Compound & Symmetry & Method & Result \\
\hline
Ti$_{3}$V$_{3}$Ge$_{5}$(100) surface & C2/m, monoclinic & ML-r2SCAN & E$_{ad}$ of S using r²SCAN -2.96 eV \\
Mn$_{3}$BeTe$_{4}$(100) surface & P$\bar{4}$3m, cubic & ML-BEEF-vdW, on RPBE's structures & ΔE$_{ads}$ of H* (DFT, BEEF-vdW) 0.85 eV \\